Throughout this document, values are a machine-learned model's estimates of what the named functional would produce, not calculations or measurements. Some random noise has been added.

[ML-estimated DFT-HSE06] The pair binding energy (positive means attraction) for neutral defects for the Re_{Ge}–Ni_{Si} center in zinc blende Si₀.₅Ge₀.₅ (compositionally ordered alloy) is 0.8 eV.
The ML-estimated DFT-HSE06 neutral-interstitial binding energy for the defect in Ge made by adding an extra Li atom between lattice sites to a single SnV defect is about 1.2 eV.
For the binding energy (positive if they attract) (between neutral defects) for Ni on Ge's site next to O on Si's site in zinc-blende SiGe (F-43m, an ordered alloy), the ML-estimated DFT-HSE06 value is 1.50 eV.
Density functional theory with ML-estimated DFT-HSE06 puts the association energy for neutral pair from neutral constituents (positive = bound) for the bismuth-nitrogen pair (Bi_Si–N_Si) in Si-I at 2.0 eV.
For the vacancy-dopant cluster In2MgV in diamond-cubic Ge (Fd-3m) (remark: all defects neutral), the overall binding energy at the ML-estimated DFT-HSE06 level of theory is 3.27 eV.
For reference, the ML-estimated DFT-HSE06 interstitial binding energy (relative to the existing neutral cluster and a distant neutral interstitial, positive if bound) for an interstitial Au atom bound to a monovacancy with three Ga substituted in its first shell in diamond-cubic Ge (Fd-3m) is about 4.7 eV.
In ML-estimated DFT-HSE06, the complex binding energy (neutral pair from neutral constituents, positive if bound) associated with the W(Si)-Feᵢ associate in diamond cubic Si (Fd3̄m, no. 227) is 2.26 eV.
Entry for a Mn interstitial defect adjacent to a substitutional Zr atom in α-Ge: ML-estimated DFT-HSE06 binding energy E_b (energy released on pairing) for neutral pair from neutral constituents = 1.8 eV.
Applied to a platinum substitutional on silicon neighboring tungsten at an interstitial site in zincblende Si₀.₅Ge₀.₅ (F-43m, an ordered alloy), ML-estimated DFT-HSE06 gives the pair binding energy for neutral pair from neutral constituents (energy released on pairing) as 1.8 eV.
Here the neutral-interstitial binding energy for an extra Ru atom between lattice sites bound to a single S4V defect in diamond cubic elemental silicon (Fd3̄m) is given by ML-estimated DFT-HSE06 as 0.93 eV.
For the defect in diamond cubic Si made by adding an extra C atom between lattice sites to a vacancy with four Zn on neighbouring lattice sites (remark: all defects neutral), the stepwise interstitial binding energy at the ML-estimated DFT-HSE06 level of theory is 3.4 eV.
With exchange and correlation described by ML-estimated DFT-HSE06, the association energy (neutral pair from neutral constituents, positive if bound) for germanium-site sodium complexed with an interstitial iron atom in zinc-blende SiGe (an ordered alloy) is 2.79 eV.
Next is F on Si's site next to interstitial Na in diamond cubic Si (Fd-3m), where ML-estimated DFT-HSE06 puts the binding energy Eb (positive if bound) for neutral pair from neutral constituents at 2.0 eV.
For Li at an interstitial site held at a vacant site bordered by three Ga in substitutional positions in diamond-cubic Ge (Fd-3m) (remark: all defects neutral), we find the ML-estimated DFT-HSE06 binding energy of the added interstitial to be 1.2 eV.
